compound, symmetry, case, theory, IP [eV]
CaLaCoN2, Pnma, (101) surface, ML-DFT (r2SCAN), 2.22